IrTe2/1L-WS2 junction; ML-r²SCAN+rVV10 with HSE06 band edges (remark: this method failed a lab check); barrier height ΦBn 1.1 eV
Sr2Ni3Ir (No. 166); ML-r²SCAN; plasma energy 3.2 eV
Cu(110)/1L-MoS2 junction; ML-r²SCAN+rVV10; rigid work of separation 1.1 J/m²
TlCr4Se8 (No. 216); ML-r²SCAN, quasi-harmonic to first order; mean linear thermal expansion coefficient at 300 K from r2SCAN 12 ppm/K